Surrogate-model predictions

1. P-4m2 CdZnTe2(100) [zincblende (110)] on F-43m InAs(110): ML-predicted r2SCAN+rVV10 interfacial work of separation 1.07 J/m²